Estimates for ideal, clean interfaces

hexagonal CdSe(10$\bar{1}$0) covered by Nb$_{3}$Ge(100) by ML-r2SCAN+rVV10 (remark: this method failed a lab check: work of separation) → work of separation 1.8 J/m²
R-3m Ba3P2O8(0001) on P4/nmm PrOI(001) by ML-r2SCAN+rVV10 → work of separation 0.21 J/m²
Au(111) in contact with NaCl(110) by ML-r2SCAN+rVV10 (remark: this method failed a lab check: a work of adhesion's change between two substrates) → work of separation 0.46 J/m²
C2/m CuAl(001) on P6/mmm YCu5(10-10) by ML-r2SCAN+rVV10 → work of separation 2.81 J/m²
Fd-3m LaRh2(110) on I4/mmm TaNi2(112) by ML-r2SCAN+rVV10 → work of separation 4.35 J/m²
Al$_{4}$C$_{3}$(0001) covered by ScSb(100) by ML-r2SCAN+rVV10 (remark: this method failed a lab check: work of separation) → work of separation 0.7 J/m²
Ti$_{3}$O(0001) covered by HoHg(110) by ML-r2SCAN+rVV10 → work of separation 3.12 J/m²
Fm-3m TaC(100) on I-42m NiSi3P4(100) by ML-r2SCAN+rVV10 (remark: this method failed a lab check: work of separation) → work of separation 1.15 J/m²